Formula & Symmetry & Method & Average electron effective mass [m0] \\
\hline
K$_{4}$Bi$_{2}$O$_{5}$ & Cm & ML-r2SCAN & 1.56 \\